All results below come from a machine-learned surrogate that estimates what the named method would give; none is a calculation or measurement. Some random noise has been added.

In the ML-predicted HSE06 hybrid DFT description of chromium in an interstitial position neighboring manganese in an interstitial position in zinc(II) selenide, the pairing energy (> 0 is attractive) for neutral defects is about 2.78 eV.
The ML-predicted HSE06 hybrid DFT data give the binding energy (positive if they attract) (between neutral defects) for a titanium–cobalt defect pair (Ti_{i}–Co_{i}) in cubic In2O3 as 1.33 eV.
According to ML-predicted HSE06 hybrid DFT, the binding energy (positive if they attract) (between neutral defects) for a Sc vacancy adjacent to a substitutional Y impurity at the Sc site in C-type scandium sesquioxide equals about -0.21 eV.
For reference, the ML-predicted HSE06 hybrid DFT binding energy (neutral pair from neutral constituents, energy released on pairing) for a pair made of a hafnium interstitial defect and bromine on the antimony site ($\mathrm{Hf_{i}}$–$\mathrm{Br_{Sb}}$) in zinc-blende GaSb is 0.8 eV.
With exchange and correlation described by ML-predicted HSE06 hybrid DFT, the Eb (neutral defects, energy cost of separating the pair) for a scandium dopant on a zirconium site adjacent to a vacant zirconium site in zircon-type ZrSiO4 is -0.8 eV.
System: the copper-nitrogen pair (Cu_{Ga}–N_{Sb}) in GaSb; functional: ML-predicted HSE06 hybrid DFT; pair binding energy for neutral pair from neutral constituents (positive means attraction): about 0.08 eV.
